# Learned estimates of DFT results for real and hypothetical materials

- orthorhombic bismuth metasilicate (100) with a cubic lead telluride (100) overlayer: ML-r²SCAN+rVV10 with HSE06 band edges valence offset (film less substrate) 2.76 eV
- Cs3PdF6 (P4/mnc, #128): ML-r2SCAN meta-GGA (remark: without LO-TO splitting) highest zone-center phonon 544 cm-1
- MnTiSe4 (P-3m1, #164): ML-HSE06 with spin-orbit coupling estimated band gap 0.00 eV
- monolayer BiOI on Nb2CS2: ML-r²SCAN+rVV10 unrelaxed work of separation 0.26 J/m²
- ZrCo4P2 (P42/mnm, #136): ML-r2SCAN meta-GGA plasma frequency 2.51 eV
- Sr2AlGeP (P21/m, #11): ML-r²SCAN+rVV10 shear modulus 23.3 GPa
- CuScSnSeS2 (Cmcm, #63), (010) face, from the bulk band edges: ML-r2SCAN meta-GGA ionization potential 4.52 eV
- Mo3Ga on AlN(0001): ML-r²SCAN with HSE06 band edges (remark: this method failed a lab check) electron barrier 2.37 eV
- monolayer zirconium nitride chloride on a platinum(110) electrode: ML-r²SCAN+rVV10 unrelaxed work of separation 0.55 J/m²
- amorphous germanium-antimony-tellurium (47 at.% Ge, 23 at.% Sb and 30 at.% Te): ML-r²SCAN+rVV10 (remark: a learned potential made the glass) Young's modulus 37.3 GPa
- monolayer tungsten disulfide on a ruthenium aluminide (110) electrode: ML-r²SCAN+rVV10 with HSE06 band edges (remark: this method failed a lab check) electron barrier 0.84 eV
- ordered Sr0.75Ca0.25TiO3 (I4mm, #107): ML-HSE06 hybrid DFT estimated band gap 3.47 eV
- Sc6Sn2CN (P4/mmm, #123), (115) face: ML-RPBE adsorption energy of H by RPBE -0.90 eV
- La3NbO7 (Cmcm, #63): ML-r2SCAN meta-GGA formation energy -3.58 eV/atom
- Sr2Ni3Pd (R-3m, #166): ML-r2SCAN meta-GGA plasma frequency 3.05 eV
- TaRh3 (Pm-3m), Ta and Rh on each other's sites, charge: 0: ML-r2SCAN meta-GGA energy to exchange two nearby atoms 2.97 eV